| compound | functional | result |
|---|---|---|
| P-doped Cu at 700 K | ML-r²SCAN | Gibbs free energy of grain boundary segregation -0.8 eV |
| CaF$_2$ (111)/La$_2$O$_2$Te (101) heterostructure, coincidence cell 2 | ML-r2SCAN+rVV10 with HSE06 band edges | valence band offset (film relative to the substrate) -6.4 eV |